Estimated by a model fitted to DFT

With ML-predicted r2SCAN, we obtain for interstitial B atoms in charge state -3 in HfO2 (polar orthorhombic) a migration barrier of 1.32 eV.

With ML-predicted HSE06, we obtain for a bismuth atom occupying a carbon site paired with a vacancy on the silicon site in 4H-SiC a defect-pair binding energy for Bi_C(-1) + v_Si(-2) → Bi_C–v_Si(-3) of 5.33 eV.